{"compound": "In0.625Ga0.375As/In0.875Al0.125As on AlAs0.55Sb0.45(001)", "method": "ML-HSE06 with spin–orbit coupling", "remark": "this method failed a lab check", "hole barrier from the first layer into the second [eV]": 0.0}
{"compound": "Hg0.4375Cd0.5625S0.375Se0.625/In0.1875Al0.8125As0.5625Sb0.4375 on In0.6875Al0.3125As(110)", "method": "ML-HSE06 with spin–orbit coupling", "remark": "this method failed a lab check", "hole barrier from the first layer into the second [eV]": -0.6}
{"compound": "Ca3Cu2Ga3Ge5Zr5", "space_group": "Cm, no. 8", "method": "ML-r²SCAN", "shear modulus [GPa]": 60}
{"compound": "V5Ni3", "space_group": "P-62m", "system": "(10-11) surface", "method": "ML-r²SCAN", "surface energy [J/m2]": 2.6}
{"compound": "BrCuO3SmSr", "space_group": "P4/nmm, no. 129", "method": "ML-r2SCAN and HSE06", "static dielectric constant": 13}
{"compound": "P42/mnm CoF2(100) on P21/c Pt5Se4(001)", "method": "ML-r2SCAN+rVV10", "remark": "this method failed a lab check", "work of separation [J/m²]": 0.6}
{"compound": "As5Pd4Rh2Zn2", "space_group": "Pnma, no. 62", "method": "ML-r²SCAN", "formation energy [eV/atom]": -0.4}
{"compound": "Fe5Y", "space_group": "P6/mmm, no. 191", "method": "ML-PBEsol", "resistivity at 300 K [μΩ cm]": 19}
{"compound": "iodine in ruthenium at 600 K", "method": "ML-r²SCAN", "free energy of segregation to grain boundaries [eV]": -1.4}
{"compound": "SrGa2Ge2", "space_group": "I4/mmm", "method": "ML-r²SCAN", "resistivity at 300 K [μΩ cm]": 28}
{"compound": "a-La2O3-HfO2-Al2O3 (35.2 mol% La2O3 and 21.1 mol% Al2O3, balance HfO2)", "method": "ML-r2SCAN+rVV10", "remark": "a learned potential made the glass", "formation energy [eV/atom]": -3.6}
{"compound": "C16H16N2O4S", "space_group": "P21", "method": "ML-r2SCAN+rVV10", "bulk modulus [GPa]": 13}